Estimated by a model fitted to DFT

Compound; Theory; Remark; Result
orthorhombic Ag₃Sn (100)/1:2 ordered perovskite Ba₃MgNb₂O₉ (0001) junction; ML-r²SCAN+rVV10; this method failed a lab check: work of separation; work of separation (WoS) 1 J m⁻²
Pn-3m SiC2N4(100) on P-421m BaS3(001); ML-r²SCAN+rVV10; -; work of separation (WoS) 1.25 J m⁻²
orthorhombic Cu₂GeTe₃ (010)/orthorhombic AuSn₄ (001) junction; ML-r²SCAN+rVV10; -; work of separation (WoS) 0.6 J m⁻²
Fm-3m ScS(100) on I-42d CuBSe2(101); ML-r²SCAN+rVV10; this method failed a lab check: work of separation; work of separation (WoS) 0.66 J m⁻²
hcp Er (0001)/hexagonal AlN (0001)A junction; ML-r²SCAN+rVV10; this method failed a lab check: work of separation; work of separation (WoS) 3.72 J m⁻²
δ-NbN (100)/tetragonal Ta₂Ni (211) junction; ML-r²SCAN+rVV10; -; work of separation (WoS) 3.3 J m⁻²
orthorhombic Hf₃AlN (001)/hexagonal K₃As (0001) junction; ML-r²SCAN+rVV10; this method failed a lab check: work of separation; work of separation (WoS) 1.24 J m⁻²
Al(001) on TiSi2(001) (C54 structure); ML-r²SCAN+rVV10; this method has passed no lab check, and failed one on pairs that react; interfacial cleavage energy 2.5 J m⁻²
rhombohedral RbTbS₂ (101̄4)/trigonal Te (101̄0) junction; ML-r²SCAN+rVV10; -; work of separation (WoS) 0.34 J m⁻²
hexagonal Mg (101̄1)/tetragonal MgSiAs₂ (101) junction; ML-r²SCAN+rVV10; this method failed a lab check: work of separation; work of separation (WoS) 1.04 J m⁻²
orthorhombic Ba₂ZnSb₂ (110)/rhombohedral NaYS₂ (0001) junction; ML-r²SCAN+rVV10; -; work of separation (WoS) 0.74 J m⁻²
cubic NaF (100)/tetragonal ZnF₂ (100) junction; ML-r²SCAN+rVV10; -; work of separation (WoS) 0.57 J m⁻²
hexagonal Zn (0001)/trigonal CaZn₂As₂ (101̄1) junction; ML-r²SCAN+rVV10; this method failed a lab check: work of separation; work of separation (WoS) 0.71 J m⁻²
tetragonal CoPt (001)/CsCl-type YbIn (100) junction; ML-r²SCAN+rVV10; -; work of separation (WoS) 3.65 J m⁻²
cubic ScPt (110)/cubic YIr₂ (111) junction; ML-r²SCAN+rVV10; -; work of separation (WoS) 3.36 J m⁻²
β-Mo₂N (001)/fcc Ag (100) junction; ML-r²SCAN+rVV10; -; work of separation (WoS) 2.41 J m⁻²
monoclinic Co₂Al₉ (101)/hexagonal Nb₂AlC (0001) junction; ML-r²SCAN+rVV10; -; work of separation (WoS) 4.43 J m⁻²
hexagonal La (0001)/hexagonal Ru₇B₃ (0001) junction; ML-r²SCAN+rVV10; -; work of separation (WoS) 4.3 J m⁻²
orthorhombic BaPbO₃ (121)/SiC (110) [F4̄3m] junction; ML-r²SCAN+rVV10; -; work of separation (WoS) 2.63 J m⁻²
hexagonal MoN (101̄0)/cubic Cu₃TaSe₄ (100) junction; ML-r²SCAN+rVV10; this method failed a lab check: work of separation; work of separation (WoS) 1.03 J m⁻²
Fd-3m HfMo2(110) on Pnnm NiSb2(110); ML-r²SCAN+rVV10; -; work of separation (WoS) 3.76 J m⁻²
hexagonal GaN (101̄0)/cubic SnTe (100) junction; ML-r²SCAN+rVV10; -; work of separation (WoS) 0.89 J m⁻²
orthorhombic Ti₆Ge₅ (010)/zinc-blende AlSb (110) junction; ML-r²SCAN+rVV10; this method failed a lab check: work of separation; work of separation (WoS) 1.46 J m⁻²
oP₁₀-CrB₄ (001)/hexagonal Mg (101̄0) junction; ML-r²SCAN+rVV10; -; work of separation (WoS) 2.49 J m⁻²